Predictions of a model fitted to DFT for possibly hypothetical materials.

Calculations on the (101) surface of Ag2O3 (space group Fdd2) (from the bulk band edges) with ML-r²SCAN yield an E_vac − E_VBM of 6.83 eV.
With ML-r2SCAN+rVV10, we obtain for the (001) surface of H16C11NO3 (space group P2/c) an E_vac − E_VBM of 5.06 eV.
With ML-r²SCAN, we obtain for the LaIr5/InP (001) interface an interface energy of -0.88 J/m^2.
Calculations on the (101) surface of Al4CoMg (space group Pmma) with ML-r2SCAN+rVV10 yield a WF of 4.05 eV.
With ML-r2SCAN+rVV10, we obtain for As4Ba3Sn (space group Pnma) an estimated bandgap of 0.81 eV.
Calculations on Li2Pu2AgCl6F5 (space group P1) with ML-r2SCAN+rVV10 yield an effective mass of electrons of 22.5 m0.
With ML-r²SCAN, we obtain for a neutral S vacancy in Rb2BeNi3S6 (space group I4/m) (S-rich) an E_form of 1.57 eV.
Calculations on Ca6Ho2Zn17GaPd (space group P-31c) with ML-r²SCAN yield an E_f of -0.34 eV per atom.
With ML-HSE06 + SOC, we obtain for the Al0.5625In0.4375As–In0.375Al0.625As0.75P0.25 heterointerface (substrate: AlAs0.1875Sb0.8125(110)) (remark: this method failed a lab check) a conduction band offset of In0.375Al0.625As0.75P0.25 with respect to In0.4375Al0.5625As of 0.14 eV.
With ML-r2SCAN+rVV10, we obtain for a-Te-Mg (36 at.% Mg, balance Te) (remark: a learned potential made the glass) a Young's modulus of 30.1 GPa.
With ML-r²SCAN, we obtain for the (111) surface of HoO6Y3 (space group Ia-3) a surface formation energy of 1.08 J/m^2.
With ML-r²SCAN, we obtain for O7ScSm2Ta (space group Imma) a static k value of 37.4.
Calculations on NaSbO3/NaSbO3 on NaNbO3(001) with an ML model of a dielectric-dependent hybrid + SOC (remark: this method failed a lab check) yield a conduction band offset of the second layer with respect to the first layer of -0.06 eV.
Calculations on the cubic VH2 (111)/trigonal SrMg2As2 (10-11) interface with ML-r2SCAN+rVV10 with HSE06 band edges (remark: this method failed a lab check) yield a ΦBn of 1.10 eV.
With ML-r2SCAN+rVV10, we obtain for trigonal BaMg2Sb2 (0001) on a cubic BaS (100) substrate (remark: this method failed a lab check) a work of separation W_sep of 0.70 J/m^2.
With ML-r2SCAN+rVV10, we obtain for the (112) surface of Ag2AsInSe4 (space group P1) an E_vac − E_VBM of 5.41 eV.
Calculations on the WC/Si (111) interface, with interfacial Er with ML-r2SCAN with HSE06 band edges (remark: this method failed a lab check; 4f levels left out) yield a ΦBn of 0.29 eV.
Calculations on the (311) surface of As4Se8Si (space group F-43m) with ML-r2SCAN+rVV10 yield a surface formation energy of 0.28 J/m^2.
With ML-HSE06 + SOC, we obtain for In0.4375Ga0.5625As/ZnS0.25Te0.75 on InP(001) (remark: this method failed a lab check) a valence band offset of In0.4375Ga0.5625As with respect to ZnS0.25Te0.75 of 0.19 eV.
Calculations on NH4HCO3 (space group Pccn) with ML-r2SCAN+rVV10 yield an effective mass of electrons of 0.72 m0.
With ML-HSE, we obtain for the (001) surface of CaFe2O4-type BaGd2O4 (from the bulk band edges) an E_vac − E_VBM of 5.66 eV.
With ML-r²SCAN, we obtain for the (101) surface of CrGa2Rh (space group P4/mmm) a surface formation energy of 1.52 J/m^2.
With ML-HSE, we obtain for the Ti_Nb defect in Ba4Nb2O9 (space group P63/m) (remark: further charges may be stable) a transition level ε(-1/0) measured from the VBM of 1.30 eV.
Calculations on RbGaH22C16N8 (space group Cm) with ML-HSE yield an ε∞ of 2.37.
With ML-r²SCAN, we obtain for the (001) surface of Ni2SrZn (space group Pmma) a WF of 2.85 eV.
Calculations on the (1-10) surface of Cr2NaTe4 (space group P-1) with ML-r²SCAN yield a surface formation energy of 0.29 J/m^2.
Calculations on the (001) surface of FeMoN3 (space group C2/c) (from the bulk band edges) with ML-r²SCAN yield an E_vac − E_VBM of 5.93 eV.
Calculations on CdIn2S7Y2 (space group P4/mnc) with ML-r2SCAN+rVV10 yield a K0 of 62 GPa.
Calculations on amorphous hafnium zirconium titanium oxide (Hf0.46Zr0.32Ti0.22O2) with ML-r²SCAN (remark: a learned potential made the glass) yield a static relative permittivity εr of 22.4.
With ML-r²SCAN, we obtain for GeNb3Te6 (space group Pnma) a K0 of 31.7 GPa.
With ML-HSE, we obtain for Cu2Ca(O2)2 (space group C2/c) an estimated bandgap of 2.19 eV.
Calculations on cristobalite-type NOP (space group I212121) with ML-r2SCAN+rVV10 (remark: without LO-TO splitting) yield an ω_max(Γ) of 1298 1/cm.